Surrogate-model predictions

- monoclinic ZrO₂, Ge–Si defect pair (Ge_Zr–Si_Zr): ML-hybrid DFT (HSE06) Eb for Fermi energy at the conduction band edge (energy released on pairing) -0.24 eV